crystal & space group & system & functional & remark & result \\
\hline
Ga7Mg12Ru & No. 71 & - & ML-r²SCAN & - & estimated electronic band gap 0.0 eV \\
Si0.09375Ge0.90625/CdS0.875Se0.125 on Zn0.125Cd0.875Se(001) & - & - & ML-HSE06 + spin-orbit coupling & this method failed a lab check & valence band offset of Si0.09375Ge0.90625 with respect to CdS0.875Se0.125 1.8 eV \\
interface between IrGe and InGaAs2(110) & - & - & ML-r²SCAN & - & interface energy per unit area 0.9 J m-2 \\
Cu2HgN2Se2Si & No. 129 & - & ML-r²SCAN & - & estimated electronic band gap 0.0 eV \\
Ag2CdGeSe4 & No. 7 & temperature: 300 & ML-r²SCAN & - & isotope-pure κph at room temperature, averaged over directions (BTE, r2SCAN) 0.4 W m-1 K-1 \\
O10SiY4Zn2 & No. 63 & - & ML-r²SCAN & - & ΔHf -3.2 eV per atom \\
MgO6Sb2 & No. 60 & - & ML-DD-r2SCANH with spin-orbit coupling & - & estimated electronic band gap 5.1 eV \\
C18Si17 & No. 143 & - & ML-r²SCAN & - & bulk modulus B0 228 GPa \\